ML estimates for real and hypothetical materials

- P-3m1 Mg3Nb6O11(0001) contacted by Fm-3m YB12(110): ML-r2SCAN+rVV10 with HSE06 band edges (remark: this method failed a lab check) p-type Schottky barrier height 0.6 eV
- F-43m LuNiSb(110) contacted by I4/mmm Pt2Si(101): ML-r2SCAN+rVV10 with HSE06 band edges (remark: this method failed a lab check) p-type Schottky barrier height 0.1 eV
- P4/nmm ZrSiS(001) on Pnma Sn2S3(001): ML-r2SCAN+rVV10 with HSE06 band edges (remark: this method failed a lab check) p-type Schottky barrier height 0.7 eV
- Cmc21 Si2N2O(100) contacted by I4/mmm SrGa4(112): ML-r2SCAN+rVV10 with HSE06 band edges (remark: this method failed a lab check) p-type Schottky barrier height 3.2 eV
- Pnma TiB(001) on Ia-3 In2O3(100): ML-r2SCAN+rVV10 with HSE06 band edges (remark: this method failed a lab check) p-type Schottky barrier height 3.2 eV
- I4/mmm Ca4Sb2O(001) contacted by P63/mmc Ti3Al(0001): ML-r2SCAN+rVV10 with HSE06 band edges (remark: this method failed a lab check) p-type Schottky barrier height 1.3 eV
- P6/mmm Li3N(10-10) contacted by P63/mcm Ta5N6(0001): ML-r2SCAN+rVV10 with HSE06 band edges (remark: this method failed a lab check) p-type Schottky barrier height 1.9 eV
- Fm-3m HoS(100) on Fm-3m LaP(100): ML-r2SCAN+rVV10 with HSE06 band edges (remark: this method failed a lab check; 4f levels left out) p-type Schottky barrier height 0.6 eV